Estimates for ideal, clean interfaces

Ag2SiS3(001)/InI(010)
functional: estimated r²SCAN+rVV10
work of separation: 0.41 J/m²